# Neural-network predictions (not simulated directly)

Calculations on Si5Ge5PtW6Au (space group P6122) with ML-DFT-r2SCAN yield a net moment of 0.00 μB/atom.
With ML-DFT-r2SCAN, we obtain for KRbAlBTe4 (space group P-1) a net moment of 0.00 μB/atom.
With ML-r2SCAN+rVV10, we obtain for SrCaMg2Sn2Pb2Se8 (space group P4/mmm) a net moment of 0.00 μB/atom.
With ML-vdW-DF3-opt2, we obtain for Zn2Ge (space group C2/m) a net moment of 0.00 μB/atom.